Machine-learning estimates, not calculations

ZnTe (F-43m), migration of the Cr interstitial, zinc-blende, charge state +1 by ML-estimated r²SCAN → migration barrier 0.35 eV